At the ML-r2SCAN level, MgB12S2 (#74) shows an electronic permittivity by r2SCAN of 7.22.

At the ML-r²SCAN with HSE06 band edges level, ZrGe on GaN(000-1) (remark: this method failed a lab check) shows an electron barrier of 0.50 eV.

According to ML-r²SCAN+U, Mg4Fe2SnS4O4 (#74) has a mean electron effective mass of 4.9 m_e.

At the ML model of the study of adsorption in HSE06+D4 (starting from r²SCAN+rVV10's structures) level, the (0001) facet of AcTlTe5W6Se9 (#166) shows an adsorption energy of CO by HSE06+D4 of -0.36 eV.

According to ML-r²SCAN+rVV10, amorphous 89.5TeO2·8.3Bi2O3·2.2Al2O3 (remark: a learned potential made the glass) has a density of 5.98 g/cm³.

At the ML-r²SCAN with HSE06's shift level, amorphous 68HfO2·19ZrO2·13BaO (remark: a learned potential made the glass; this method failed a lab check) shows a predicted Tauc gap of 5.40 eV.

At the ML-r²SCAN+rVV10 level, the (001) facet of PaRe4S8Ge2 (#2) shows a surface energy of 0.55 J/m2.

According to ML-r²SCAN+U and HSE06, InFe2ScO6 (#146) has a static dielectric constant of 19.0.